Machine-learning estimates, not calculations

B-terminated HfB2(0001)/Rh(111) interface by ML-r2SCAN+rVV10 (remark: this method has passed no lab check, and failed one on pairs that react) → work of separation 5.39 J/m²
film of GeAsSe(001) (Pnna) on Cs2PtC2(11-20) (P-3m1) by ML-r2SCAN+rVV10 → work of separation 0.57 J/m²
film of Al(100) (Fm-3m) on Fe3C(110) (Pnma) by ML-r2SCAN+rVV10 → work of separation 3.34 J/m²
film of CaTiO3(001) (Pnma) on Rh2O3(001) (Pbcn) by ML-r2SCAN+rVV10 → work of separation 2.73 J/m²
Cmcm CaAg(010) on P63/mmc MnTe(10-12) by ML-r2SCAN+rVV10 (remark: this method failed a lab check: work of separation) → work of separation 1.32 J/m²
TaN-terminated ε-TaN-structured TaN(0001)/K(110) interface by ML-r2SCAN+rVV10 (remark: this method has passed no lab check, and failed one on pairs that react) → work of separation 1.57 J/m²
film of SrZn2P2(0001) (P-3m1) on CaI2(0001) (P-3m1) by ML-r2SCAN+rVV10 → work of separation 0.23 J/m²
film of V3B2(201) (P4/mbm) on PtSn(10-10) (P6_3/mmc) by ML-r2SCAN+rVV10 → work of separation 2.89 J/m²
R-3m As(0001) on I4/mmm Bi2O2Se(112) by ML-r2SCAN+rVV10 (remark: this method failed a lab check: work of separation) → work of separation 0.44 J/m²
film of Sc2Te3(001) (Fddd) on ZnGa2O4(110) (Fd-3m) by ML-r2SCAN+rVV10 → work of separation 1.17 J/m²
P63/m Nb3S4(10-10) on Fm-3m Al(110) by ML-r2SCAN+rVV10 → work of separation 1.59 J/m²
film of CsPbCl3(100) (Pm-3m) on BAs(110) (F-43m) by ML-r2SCAN+rVV10 → work of separation 0.41 J/m²
film of Bi2O2Se(103) (I4/mmm) on LaAsTe(001) (Pnma) by ML-r2SCAN+rVV10 → work of separation 0.99 J/m²
Fm-3m TiN(100) on I4/mmm K2HgO2(001) by ML-r2SCAN+rVV10 (remark: this method failed a lab check: work of separation) → work of separation 0.4 J/m²
film of CuAl2(110) (I4/mcm) on CaMg2Bi2(10-11) (P-3m1) by ML-r2SCAN+rVV10 (remark: this method failed a lab check: work of separation) → work of separation 1.06 J/m²
film of RuO2(100) (P4_2/mnm) on TaP(001) (I4_1md) by ML-r2SCAN+rVV10 → work of separation 4.77 J/m²
film of Ca2Pt3O8(0001) (R-3m) on MgRh2O4(111) (Fd-3m) by ML-r2SCAN+rVV10 → work of separation 2.53 J/m²
P-6m2 ZrTe(10-11) on Im-3m Li(100) by ML-r2SCAN+rVV10 → work of separation 1.46 J/m²
KTaO3(110)/CuPd(110) interface by ML-r2SCAN+rVV10 (remark: this method failed a lab check: a work of adhesion's change between two substrates) → work of separation 0.9 J/m²
film of Ni3C(01-12) (R-3c) on ZnTiO3(0001) (R-3) by ML-r2SCAN+rVV10 (remark: this method failed a lab check: work of separation) → work of separation 2.37 J/m²
film of CoSi2(111) (Fm-3m) on BiVO4(110) (C2/c) by ML-r2SCAN+rVV10 (remark: this method failed a lab check: work of separation) → work of separation 1.05 J/m²
film of VH2(111) (Fm-3m) on CoSi(111) (P2_13) by ML-r2SCAN+rVV10 → work of separation 3.37 J/m²
film of TaO2(100) (P4_2/mnm) on Ca3Ti2O7(110) (Cmc2_1) by ML-r2SCAN+rVV10 (remark: this method failed a lab check: work of separation) → work of separation 1.16 J/m²
film of CdCN2(01-12) (R-3m) on GaGeTe(0001) (R-3m) by ML-r2SCAN+rVV10 → work of separation 0.36 J/m²